Estimates from a network trained on simulations for real and hypothetical materials:

Compound  Space group  Case  Functional  Result
CsThTe4  P4/nbm  at 300 K  ML-r2SCAN+rVV10  isochoric heat capacity Cv 1.03 MJ/(m³ K)
CaBAlBi  Pmmm  -  ML-r2SCAN+rVV10  Young modulus 77 GPa